Estimates, from a fitted model

compound | ML-estimated second-order elastic constant C12 [gigapascals]
MoC is 225
Hf3Sb7 is 57
CoFeHo0.04Mn0.96Al is 122
K2GeCl6 [P-3m1] is 11.0
Fe3Ni4IrRu3 is 167
Nb0.24Mo0.76 is 150
F2 [P63/mmc] is 3.57
HgCo0.88Nb0.12O3 is 75
KLiSeO4 is 22.8
SO6 is 5.7
Co3Se is 94
Mn0.05Ir0.95 is 219
BaMg0.6Ta0.4O3 [Pm-3m] is 89
Sn2Pt3 is 129
VN0.4As0.6 is 104
Ag0.57Te0.43 [Pm-3m] is 36.2
LiPrS2 is 34.5
Ti0.4Hf0.6O2 is 142
Li3ClO is 32.4
AsCl5 [P63/mmc] is 4.65
PdRu is 178
EuIr2 is 114
Mo3Sb4Te3 is 61